Surrogate-model predictions for possibly hypothetical materials (not first-principles results):

When AgMg2BiO6 (R3, No. 146) is calculated with ML-r2SCAN, the electron Frohlich coupling is 1.39. We ran ML-r²SCAN+rVV10 and r²SCAN on PtFr2F6 (R-3, No. 148) and found that its electron Frohlich coupling is 14.2. When Zn4B2AsPN8 (I-4, No. 82) is calculated with ML-r2SCAN, the electron Frohlich coupling is 0.83. When Ga2CO (R-3m, No. 166) is calculated with ML-r2SCAN, the electron Frohlich coupling is 0.65. We ran ML-r2SCAN on CuB2F8 (C2/m) and found that its electron Frohlich coupling is 14.5. When InAsSe3S (P1, No. 1) is calculated with ML-r²SCAN+rVV10 and r²SCAN, the electron Frohlich coupling is 1.07. When AlO(OH) (R3m) is calculated with ML-r2SCAN, the electron Frohlich coupling is 1.58. We ran ML-r2SCAN on CaSiN2 (Pna21, No. 33) and found that its electron Frohlich coupling is 2.51. When Bi2Ag3GaTe3Se3 (P3, No. 143) is calculated with ML-r²SCAN+rVV10 and r²SCAN, the electron Frohlich coupling is 0.60. We ran ML-r2SCAN on Ti2SmNd3O10 (P-1, No. 2) and found that its electron Frohlich coupling is 4.2. We ran ML-r2SCAN on Hf2Tb2O5S2 (I4/mmm, No. 139) and found that its electron Frohlich coupling is 1.94. When Zn3Ga6SiSn2N12 (Pc, No. 7) is calculated with ML-r2SCAN, the electron Frohlich coupling is 0.45.